# Properties predicted by machine learning for possibly hypothetical materials (not first-principles results)

Mg$_{2}$AgSn (No. 11) by ML-r2SCAN meta-GGA → plasma energy ħω_p 5.4 eV
Ru$_{2}$InCa$_{4}$Ir(010) surface (No. 58) by ML-r2SCAN meta-GGA → surface energy 0.7 J m-2